Rough figures, taken from calculations and perturbed at random.

For a Σ19(331) CSL boundary in Rh with O solute in interstitial void 1, we find the approximate HSE06 (VASP, on a learned potential's structure, mesh ang: 20) segregation energy per defect to be about -1.37 eV.
The approximate r²SCAN+rVV10 with HSE06 band edges value of the electron barrier from the lower sheet into the upper for 1L-MoSi2N4/1L-GeI2 is about 0.12 eV.
According to approximate r²SCAN, the valence band offset (Si0.5Ge0.5 less Si) for the Si0.5Ge0.5/Si(110) heterointerface (remark: the alloy is an ordered stand-in) equals about 0.36 eV.
Approximate r²SCAN (VASP, relaxed) puts the shift of the electron barrier for the arsenic interstitial at site 3 (3 Ti, 3 Ge and 1 Si neighbours) in an amorphous Ti0.62(Si,Ge)0.38 contact layer on Si0.5Ge0.5 (sample 1) at 0.1 eV.
Approximate HSE06+SOC predicts the hole barrier from the first layer into the second for the junction between GaN and In0.375Al0.5Ga0.125N, (0001) orientation, at the in-plane lattice constant of ZnO (remark: this method failed a lab check: barrier for holes) to be about 0.11 eV.
Approximate HSE predicts the binding energy (positive if they attract) (between neutral defects) for Si_In–Si_Ga in CuAu-type In0.5Ga0.5As (modeled as an ordered alloy) (remark: Si_Ga–Si_In(+2) can rearrange into a lower defect) to be about -0.28 eV.
